Surrogate-model predictions

estimated HSE06 hybrid DFT gives interstitial Na neighboring interstitial Na in diamond cubic Si [Fd3̄m, cubic] an Eb for neutral defects (positive means attraction) of -0.03 eV.